Calculated results with some random noise added

We ran approximate HSE06 on La on Hf's site next to W on Hf's site in HfZrO4 (Pc) (an ordered alloy) and found that its binding energy (positive if they attract) (La_Hf(-1) + W_Hf(-1) → La_Hf–W_Hf(-2)) is 0.49 eV.